# Properties predicted by machine learning for materials that may not exist (not calculations)

Formula, Functional, Remark, Density (d) [g/cm3]
amorphous Sn26Ta24Si39Te11, ML-r2SCAN+rVV10, a learned potential made the glass, 7.63
a-Hf0.71Al0.29OxNy (N/(N+O) = 0.35), ML-r2SCAN+rVV10, a learned potential made the glass, 8.41